Surrogate-model predictions for possibly hypothetical materials (not calculations).

ML-r²SCAN with HSE06's shift run on amorphous Si56Al44 oxynitride with 19% N (remark: a learned potential made the glass; this method failed a lab check) finished: estimated optical band gap (Tauc) = 5.73 eV
ML-r²SCAN with HSE06's shift run on Si18.8Al8.5Ti3.9B4.3O64.5 glass (remark: a learned potential made the glass; this method failed a lab check) finished: estimated optical band gap (Tauc) = 4.62 eV
ML-r²SCAN with HSE06's shift run on amorphous In54Ge30W16 oxide (remark: a learned potential made the glass; this method failed a lab check) finished: estimated optical band gap (Tauc) = 3.54 eV
ML-r²SCAN with HSE06's shift run on amorphous Ta51Si49 oxynitride with 41% N (remark: a learned potential made the glass; this method failed a lab check) finished: estimated optical band gap (Tauc) = 3.50 eV
ML-r²SCAN with HSE06's shift run on amorphous silicon aluminum boron calcium oxide (Si₀.₅₁Al₀.₂₃B₀.₁₃Ca₀.₁₃O₁.₆₉) (remark: a learned potential made the glass; this method failed a lab check) finished: estimated optical band gap (Tauc) = 6.90 eV
ML-r²SCAN with HSE06's shift run on amorphous aluminum silicon lanthanum tellurium oxide (Al₀.₄₁Si₀.₃La₀.₂Te₀.₀₉O₁.₆₉₅) (remark: a learned potential made the glass; this method failed a lab check) finished: estimated optical band gap (Tauc) = 5.25 eV
ML-r²SCAN with HSE06's shift run on amorphous silicon tantalum calcium oxide (Si₀.₅₄Ta₀.₂₄Ca₀.₂₂O₁.₉) (remark: a learned potential made the glass; this method failed a lab check) finished: estimated optical band gap (Tauc) = 5.34 eV
ML-r²SCAN with HSE06's shift run on a-Te-Ga-In (12 at.% Ga and 11 at.% In, balance Te) (remark: a learned potential made the glass; this method failed a lab check) finished: estimated optical band gap (Tauc) = 0.71 eV
ML-r²SCAN with HSE06's shift run on amorphous tin sodium tantalum oxide (Sn₀.₇₉Na₀.₁₃Ta₀.₀₈O₁.₈₄₅) (remark: a learned potential made the glass; this method failed a lab check) finished: estimated optical band gap (Tauc) = 2.72 eV
ML-r²SCAN with HSE06's shift run on amorphous Zr48Mg38Al14 oxide (remark: a learned potential made the glass; this method failed a lab check) finished: estimated optical band gap (Tauc) = 5.37 eV
ML-r²SCAN with HSE06's shift run on amorphous indium tin tungsten magnesium oxide (In₀.₆₅Sn₀.₂₃W₀.₀₈Mg₀.₀₄O₁.₇₁₅) (remark: a learned potential made the glass; this method failed a lab check) finished: estimated optical band gap (Tauc) = 2.70 eV
ML-r²SCAN with HSE06's shift run on amorphous Al84Na16 oxide (remark: a learned potential made the glass; this method failed a lab check) finished: estimated optical band gap (Tauc) = 5.32 eV
ML-r²SCAN with HSE06's shift run on a-Hf-Si-Zr-O (cation ratio Hf:Si:Zr = 59:36:5) (remark: a learned potential made the glass; this method failed a lab check) finished: estimated optical band gap (Tauc) = 5.72 eV
ML-r²SCAN with HSE06's shift run on a-Se-S-Ge-Te (26 at.% S, 16 at.% Ge and 15 at.% Te, balance Se) (remark: a learned potential made the glass; this method failed a lab check) finished: estimated optical band gap (Tauc) = 1.42 eV
ML-r²SCAN with HSE06's shift run on amorphous Al75Ta25 oxide (remark: a learned potential made the glass; this method failed a lab check) finished: estimated optical band gap (Tauc) = 5.04 eV
ML-r²SCAN with HSE06's shift run on a-Te-As-Al-Ge (25 at.% As, 22 at.% Al and 3 at.% Ge, balance Te) (remark: a learned potential made the glass; this method failed a lab check) finished: estimated optical band gap (Tauc) = 0.94 eV
ML-r²SCAN with HSE06's shift run on amorphous silicon tellurium lutetium boron oxide (Si₀.₇₄Te₀.₁₁Lu₀.₀₈B₀.₀₇O₁.₉₂₅) (remark: a learned potential made the glass; this method failed a lab check) finished: estimated optical band gap (Tauc) = 4.92 eV
ML-r²SCAN with HSE06's shift run on amorphous Ge22Se44Te34 (remark: a learned potential made the glass; this method failed a lab check) finished: estimated optical band gap (Tauc) = 1.08 eV
ML-r²SCAN with HSE06's shift run on a-Sb-Te-Ge (38 at.% Te and 12 at.% Ge, balance Sb) (remark: a learned potential made the glass; this method failed a lab check) finished: estimated optical band gap (Tauc) = 0.35 eV
ML-r²SCAN with HSE06's shift run on amorphous Ni84La10Si6 oxide (remark: a learned potential made the glass; this method failed a lab check) finished: estimated optical band gap (Tauc) = 4.12 eV
ML-r²SCAN with HSE06's shift run on a-Ga-Ti-S (37 at.% Ti and 20 at.% S, balance Ga) (remark: a learned potential made the glass; this method failed a lab check) finished: estimated optical band gap (Tauc) = 2.48 eV
ML-r²SCAN with HSE06's shift run on amorphous Hf57Ti23Al11Zr9 oxide (remark: a learned potential made the glass; this method failed a lab check) finished: estimated optical band gap (Tauc) = 4.34 eV
ML-r²SCAN with HSE06's shift run on amorphous Ba44Lu42Ti14 oxide (remark: a learned potential made the glass; this method failed a lab check) finished: estimated optical band gap (Tauc) = 4.47 eV
ML-r²SCAN with HSE06's shift run on amorphous hafnium titanium lanthanum oxide (Hf₀.₄₂Ti₀.₂₉La₀.₂₉O₁.₈₅₅) (remark: a learned potential made the glass; this method failed a lab check) finished: estimated optical band gap (Tauc) = 4.50 eV
ML-r²SCAN with HSE06's shift run on amorphous Al34Hf32Lu22S12 oxide (remark: a learned potential made the glass; this method failed a lab check) finished: estimated optical band gap (Tauc) = 5.75 eV
ML-r²SCAN with HSE06's shift run on amorphous hafnium lead silicon oxide (Hf₀.₇₆Pb₀.₁₉Si₀.₀₅O₁.₈₁) (remark: a learned potential made the glass; this method failed a lab check) finished: estimated optical band gap (Tauc) = 4.16 eV
ML-r²SCAN with HSE06's shift run on a-Se-Si-Te (38 at.% Si and 19 at.% Te, balance Se) (remark: a learned potential made the glass; this method failed a lab check) finished: estimated optical band gap (Tauc) = 1.93 eV
ML-r²SCAN with HSE06's shift run on amorphous boron silicon lithium oxide (B₀.₄₆Si₀.₃₁Li₀.₂₃O₁.₄₂₅) (remark: a learned potential made the glass; this method failed a lab check) finished: estimated optical band gap (Tauc) = 7.42 eV
ML-r²SCAN with HSE06's shift run on amorphous Ni25Se42Te33 (remark: a learned potential made the glass; this method failed a lab check) finished: estimated optical band gap (Tauc) = 1.08 eV
ML-r²SCAN with HSE06's shift run on a-Se-Sb-Li (26 at.% Sb and 7 at.% Li, balance Se) (remark: a learned potential made the glass; this method failed a lab check) finished: estimated optical band gap (Tauc) = 1.27 eV
ML-r²SCAN with HSE06's shift run on a-Se-Te-Zr (37 at.% Te and 16 at.% Zr, balance Se) (remark: a learned potential made the glass; this method failed a lab check) finished: estimated optical band gap (Tauc) = 0.95 eV
ML-r²SCAN with HSE06's shift run on amorphous Ti75Ta17P8 oxide (remark: a learned potential made the glass; this method failed a lab check) finished: estimated optical band gap (Tauc) = 4.11 eV